Estimated by a model fitted to DFT

Mo(100)/LaPd3(100) interface
functional: surrogate r2SCAN+rVV10
ideal work of separation (W_sep): 4.19 J m⁻²

P63/mmc Ti2GaC(0001) on Pm-3m NdCd(111)
functional: surrogate r2SCAN+rVV10
ideal work of separation (W_sep): 3.03 J m⁻²